# A fitted model's guesses for known or invented materials (not calculations)

Calculations on Cr$_3$FeCu$_4$O$_8$ (P1) (at 300 K) with ML-r2SCAN yield a κ$_L$ (isotopically pure) of 17.2 W/mK.
With ML-r2SCAN, we obtain for Ca2ScTaO6 (P21/m) an electron band mass of 1.05 m0.
Calculations on InTi$_3$N$_2$ (P6$_3$/mmc) with ML-r2SCAN yield an electrical resistivity at 300 K of 72 μΩ-cm.
Calculations on the HfNi$_2$Si$_2$/Ge(111) contact with ML-r2SCAN yield an interface energy E$_{int}$ of 1.07 J/m^2.
Calculations on β-(Al$_x$In$_{1-x}$)$_2$O$_3$ (x = 0.75)/β-Ga$_2$O$_3$, pseudomorphic on β-Al$_{0.5}$Ga$_{1.5}$O$_3$(001) with an ML model of a dielectric-dependent hybrid + SOC (remark: this method failed a lab check) yield a valence band lineup (β-Al$_{1.5}$In$_{0.5}$O$_3$ measured from β-Ga$_2$O$_3$) of -0.21 eV.
Calculations on PdRh$_3$Si$_2$ (011) (Imma) with ML-r2SCAN yield a surface formation energy of 1.94 J/m^2.
With ML-r2SCAN, we obtain for a dilute Ge impurity in Sn (I4$_1$/amd) a dissolution energy from the elemental solute of 0.47 eV.
Calculations on a neutral oxygen vacancy defect (Vac$_{O}$) in MnZn$_3$O$_4$ (P-43m) (O-rich) with ML-r2SCAN+rVV10 yield a defect formation enthalpy ΔH$_f$ of 4.28 eV.